- K2BiGaO4 (I-4, #82): ML-DFT-r2SCAN r2SCAN gap without the coupling 3.40 eV
- Ba2CrNbO6 (P6_3/mmc, #194): ML-r2SCAN+U vibrational free energy (50 K) 59.6 meV/atom
- Tl4Bi2Te5 (Pnma): ML-r2SCAN+SOC conduction spin splitting 0.0 meV
- GdCoNi4 (Cmmm, #65): ML-DFT-r2SCAN elastic constant (C12) 106 GPa
- Sr2La2CaRu3O12 (P21/c): ML-DFT-r2SCAN states at Fermi level 0.167 per eV per atom
- HfCa2LaIn4 (R-3m): ML-DFT-r2SCAN elastic constant (C11) 98 GPa
- AgNa2Se3 (P4_2/mmc, #131): ML-DFT-r2SCAN states at Fermi level 0.338 per eV per atom
- Sr2CaMgH4Cl4O4 (Pmm2, #25): ML-r2SCAN+SOC r2SCAN gap with the coupling 5.72 eV